Estimates, from a fitted model

Columns: ML-estimated band gap [eV]; ML-estimated static dielectric constant
Cc AgGaTeS | 1.8 10.6
Ta₂Cs₃SiS₁₁ | 2.3 8.5
Cd₃AsSe₄Br | 2.2 13.9
Tl2Hf(PS3)2 | 2.1 22.2
Ni₀.₉₂Fe₀.₀₈O | 3.7 12.7
Te₀.₃W₀.₇O₂ (P4₁2₁2, No. 92) | 1.7 24.0
CsSmCdSe2.8S0.2 | 2.4 11.7
RuSe1.57O0.4 | 0.9 19.0
AgSc₄Ho₉O₂₀ | 5.0 14.6
Mn₂.₉₈Hg₀.₀₂Bi₄S₉ | 1.0 40.1
AgYSe₂ | 1.9 15.1
InBi₂S₄Cl₀.₉₆F₀.₀₄ | 1.5 45.5
PbTe0.55Se0.35S0.09Pt0.01 | 0.30 313
Pd₂CsI₅ | 1.2 7.6
RbSbSe₂O₈ | 4.0 9.7
Sr₄Ge₃S₉Cl₂ | 2.9 9.6